compound, symmetry, method, interband ε2 at 1.5 eV
La3Te9Pt4Rh8, R-3m, ML-r2SCAN, 20
Ba3GdSn4Pt4, P1, ML-r2SCAN, 18
MgZn2In2Ga4Cu9, Cm, ML-r2SCAN, 26
Sr4CaY3Sb4, I4/mmm, ML-r2SCAN+rVV10, 5.3
Mg5PtAu2, Pbam, ML-r2SCAN, 22
La3YRu8P8, P4/mmm, ML-r2SCAN, 14
Li2Sc8Al15Zn12Mo3, I-4m2, ML-r2SCAN, 30
Sc3IrCu2, P-31m, ML-r2SCAN, 13
CaMg5Nb9Ga2Ag15, P2/m, ML-r2SCAN, 25
ZnSc5Al6, P2/m, ML-r2SCAN, 31
Zr3Rh2Si7, P2/m, ML-r2SCAN, 31
Li2In4Ag2B, R-3m, ML-r2SCAN, 31
SrNiFeGe2, I-4m2, ML-r2SCAN, 17
MoAu6Sn, P4/mmm, ML-r2SCAN, 31
Cu2OAl, P6_3/mmc, ML-r2SCAN, 10
Cu4AuZn8, Pmm2, ML-r2SCAN, 26